Rough figures, taken from calculations and perturbed at random

approximate HSE06 gives a Cu_i interstitial beside a Sn_Hf substitution in m-HfO2 a neutral-state association energy of 0.7 eV.